# Values estimated by a neural network

ML-r2SCAN meta-GGA predicts that C2 Nb2 Ti1 (P-3m1, no. 164) has an estimated band gap of 0.0 eV.

ML-HSE06+SOC gives GaAs0.4375Sb0.5625/In0.125Ga0.875As0.5Sb0.5 on InP(001) (remark: this method failed a lab check) a hole barrier from the first layer into the second of 0.0 eV.

ML-r2SCAN meta-GGA gives Mg2 N2 O1 Ta1 (P-3m1, no. 164) an estimated band gap of 0.0 eV.

ML-r2SCAN meta-GGA gives melt-quenched amorphous TiO<sub>2</sub>-MgO (28 mol% MgO, balance TiO<sub>2</sub>) (remark: a learned potential made the glass) a static dielectric constant of 25.

ML-r2SCAN meta-GGA gives Ba5 O9 Zr2 (Cmcm, no. 63) (absolute temperature 300 K) an isotopically pure lattice thermal conductivity of 1.6 W/(m K).

ML-r2SCAN meta-GGA gives La2 Pd6 Ru6 Sc16 Te21 (C2/m, no. 12) a plasma frequency of 1.0 eV.

ML-r2SCAN+rVV10 with HSE06 band edges predicts that Pnma Ni2Si(101) on I4/mmm Ca4P2O(101) (remark: this method failed a lab check) has an electron barrier of 0.9 eV.

ML-r2SCAN+rVV10 predicts that the (001) Cl6 Na4 Sn1 surface (Cmcm, no. 63) has an ionization potential of 6.3 eV.

ML-r2SCAN+rVV10 predicts that melt-quenched amorphous S<sub>71</sub>Te<sub>15</sub>In<sub>14</sub> (remark: a learned potential made the glass) has a formation energy of -0.1 eV/atom.

ML-r2SCAN+rVV10 predicts that a film of Ru(0001) on PtSi(011) (MnP type) (remark: this method failed a lab check) has a work of separation of 3.7 J/m².

ML-r2SCAN meta-GGA predicts that Ag5NbLa4 (Cmmm) has a shear modulus of 18 GPa.

ML-r2SCAN meta-GGA gives Pd in dilute solid solution in body-centered cubic columbium a heat of solution from its element of -0.9 eV.